Properties predicted by machine learning for real and hypothetical materials (not first-principles results).

- interface between Ru and diamond (110): ML-r²SCAN with HSE06 band edges (remark: this method failed a lab check) barrier height Φ_Bp 1.00 eV
- interface between TaB2 and ZnS (110): ML-r²SCAN with HSE06 band edges (remark: this method failed a lab check) barrier height Φ_Bp 2.09 eV
- interface between RhSb and InP (001): ML-r²SCAN with HSE06 band edges (remark: this method failed a lab check) barrier height Φ_Bp 0.90 eV
- interface between PdAs2 and O-terminated diamond (111): ML-r²SCAN with HSE06 band edges (remark: this method failed a lab check) barrier height Φ_Bp 1.53 eV
- interface between HfIr3 and c-BN (001): ML-r²SCAN with HSE06 band edges (remark: this method failed a lab check) barrier height Φ_Bp 2.29 eV
- Nb4N5 on Si(110): ML-r²SCAN with HSE06 band edges (remark: this method failed a lab check) barrier height Φ_Bp 0.58 eV
- interface between Zr2Pd and InAlAs2 (110): ML-r²SCAN with HSE06 band edges (remark: this method failed a lab check) barrier height Φ_Bp 1.00 eV
- interface between Fe5Si3 and 4H-SiC (0001): ML-r²SCAN with HSE06 band edges (remark: this method failed a lab check) barrier height Φ_Bp 1.94 eV
- interface between Ag and AlGaN2 (10-10): ML-r²SCAN with HSE06 band edges (remark: this method failed a lab check) barrier height Φ_Bp 2.07 eV
- interface between ZrGa2 and Si (110), with Mg segregation: ML-r²SCAN with HSE06 band edges (remark: this method failed a lab check) barrier height Φ_Bp 0.76 eV
- LaCu2 on AlGaSb2(110): ML-r²SCAN with HSE06 band edges (remark: this method failed a lab check) barrier height Φ_Bp 0.52 eV
- interface between V3Pt and diamond (110): ML-r²SCAN with HSE06 band edges (remark: this method failed a lab check) barrier height Φ_Bp 1.14 eV
- interface between Sc5Sn3 and AlGaN2 (0001): ML-r²SCAN with HSE06 band edges (remark: this method failed a lab check) barrier height Φ_Bp 2.98 eV
- interface between CaAu5 and 3C-SiC (001): ML-r²SCAN with HSE06 band edges (remark: this method failed a lab check) barrier height Φ_Bp 1.77 eV
- HfMo2 on SiGe(110): ML-r²SCAN with HSE06 band edges (remark: this method failed a lab check) barrier height Φ_Bp 0.48 eV
- La3In on SiGe(001): ML-r²SCAN with HSE06 band edges (remark: this method failed a lab check) barrier height Φ_Bp 0.70 eV
- interface between YIr and BAs (110): ML-r²SCAN with HSE06 band edges (remark: this method failed a lab check) barrier height Φ_Bp 0.32 eV
- interface between TiSb2 and N-terminated diamond (001): ML-r²SCAN with HSE06 band edges (remark: this method failed a lab check) barrier height Φ_Bp 2.14 eV
- interface between ErZn12 and α-Ga2O3 (0001): ML-r²SCAN with HSE06 band edges (remark: this method failed a lab check; 4f levels left out) barrier height Φ_Bp 4.24 eV
- YAs on GaN(000-1): ML-r²SCAN with HSE06 band edges (remark: this method failed a lab check) barrier height Φ_Bp 2.32 eV
- interface between Pt3In and CdSe (0001): ML-r²SCAN with HSE06 band edges (remark: this method failed a lab check) barrier height Φ_Bp 1.36 eV
- interface between TaV2 and 3C-SiC (110): ML-r²SCAN with HSE06 band edges (remark: this method failed a lab check) barrier height Φ_Bp 1.81 eV
- interface between Y3Au2 and 4H-SiC (0001): ML-r²SCAN with HSE06 band edges (remark: this method failed a lab check) barrier height Φ_Bp 1.92 eV
- interface between Zr5Si3 and AlN (0001): ML-r²SCAN with HSE06 band edges (remark: this method failed a lab check) barrier height Φ_Bp 3.45 eV
- ZrSi on c-BN(001): ML-r²SCAN with HSE06 band edges (remark: this method failed a lab check) barrier height Φ_Bp 2.59 eV
- interface between Cu3Se2 and β-Ga2O3 (001): ML-r²SCAN with HSE06 band edges (remark: this method failed a lab check) barrier height Φ_Bp 3.12 eV
- interface between HfRh and c-BN (110): ML-r²SCAN with HSE06 band edges (remark: this method failed a lab check) barrier height Φ_Bp 2.80 eV
- interface between TiIr3 and Si (001), with P segregation: ML-r²SCAN with HSE06 band edges (remark: this method failed a lab check) barrier height Φ_Bp 0.60 eV
- interface between ZrZn2 and AlGaAs2 (001): ML-r²SCAN with HSE06 band edges (remark: this method failed a lab check) barrier height Φ_Bp 0.94 eV
- interface between Sc5Sn3 and SiGe (001): ML-r²SCAN with HSE06 band edges (remark: this method failed a lab check) barrier height Φ_Bp 0.67 eV
- interface between YAu and diamond (001): ML-r²SCAN with HSE06 band edges (remark: this method failed a lab check) barrier height Φ_Bp 0.99 eV
- interface between YH2 and O-terminated diamond (001): ML-r²SCAN with HSE06 band edges (remark: this method failed a lab check) barrier height Φ_Bp 1.75 eV